Approximate values: calculated results with some random noise added.

Our approximate HSE06 + spin-orbit coupling estimate of the change in electron barrier height (ΔΦB,n) for the Si/amorphous Ti₀.₅₀Si₀.₅₀ interface (sample 19) with In in place of Si at site 4 of layer 2 (neighboring atoms: 1 Ti and 4 Si) is about 0.3 eV.
The entry for As substituting for Ge in the amorphous Ti₀.₅₀(Si,Ge)0.50 contact film on Si₀.₅Ge₀.₅ (site 17 with 5 Ti, 1 Ge and 3 Si neighbors, wide sample 3) records the approximate HSE06 + spin-orbit coupling change in electron barrier height (ΔΦB,n) as about -0.03 eV.
Question: For an amorphous Ti₀.₅₀(Si,Ge)0.50 contact on Si₀.₅Ge₀.₅ (sample 17) with As next to 3 Ti, 2 Ge and 2 Si atoms at void site 3 of the film, what is the change in electron barrier height (ΔΦB,n) in approximate r2SCAN (VASP, unrelaxed, k points: 2)? Answer: 0.12 eV.
In the approximate r2SCAN (VASP, unrelaxed) description of As for Si in plane 1 (site 2, with 2 Mo and 3 Si as neighbours) at a contact of amorphous Mo0.33Si0.67 on Si, sample 1, the change in electron barrier height (ΔΦB,n) is 0.0 eV.
For reference, the approximate r2SCAN (VASP, relaxed) change in electron barrier height (ΔΦB,n) for a substitutional carbon impurity at the a-Ti₀.₆₂(Si,Ge)0.38-on-Si₀.₅Ge₀.₅ contact (sample 1, atomic plane 4, Si site 2, first shell of 2 Ge and 2 Si) is about 0.08 eV.
The approximate HSE06 + spin-orbit coupling value of the change in electron barrier height (ΔΦB,n) for P substituting for Ge in plane 2 (site 1, 2 Ge and 2 Si neighbors) at the a-Ti₀.₅₀(Si,Ge)0.50/Si₀.₅Ge₀.₅ interface, sample 2 is about 0.00 eV.
As for As for Si in plane 4 (site 2, with 4 Si as neighbours) at a contact of amorphous Co0.50Si0.50 on Si, sample 2, the change in electron barrier height (ΔΦB,n) with approximate r2SCAN (Ansatz, on VASP's structure, cells: 2) comes out at about -0.76 eV.
This section concerns the P dopant occupying Si site 2 in the film of an a-Ti₀.₅₀(Si,Ge)0.50-on-Si₀.₅Ge₀.₅ contact (coordination 1 Ti + 2 Ge + 2 Si, sample 15), whose change in electron barrier height (ΔΦB,n) in approximate r2SCAN (VASP, relaxed, k points: 4) is about -0.04 eV.
With approximate HSE06 + spin-orbit coupling, the change in electron barrier height (ΔΦB,n) for the As-on-Si defect in atomic layer 2 (site 4, next to 4 Si atoms) of the Si/amorphous Pt₀.₅₀Si₀.₅₀ junction, sample 2 is about -0.3 eV.
